At the ML-PBEsol with spin–orbit coupling level, CaLa3S4 in #65 shows a bulk resistivity at room temperature of 21.6 μΩ·cm.
According to ML-r²SCAN, WTa2C3 in #71 has a bulk resistivity at room temperature of 26.2 μΩ·cm.
According to ML-r²SCAN, Mg3Pd4Al in I4/mmm has a bulk resistivity at room temperature of 6.4 μΩ·cm.
At the ML-r²SCAN level, Sc2Fe3Ga in #166 shows a bulk resistivity at room temperature of 38.1 μΩ·cm.
According to ML-r²SCAN, NdPt2B2C in #139 has a bulk resistivity at room temperature of 34.8 μΩ·cm.
At the ML-r²SCAN level, ordered Zr0.125Hf0.875N in #225 shows a bulk resistivity at room temperature of 17.1 μΩ·cm.
According to ML-r²SCAN, HfZr6Si6N5 in #83 has a bulk resistivity at room temperature of 32.6 μΩ·cm.
At the ML-r²SCAN level, Gd3Ta2H7 in #18 shows a bulk resistivity at room temperature of 61 μΩ·cm.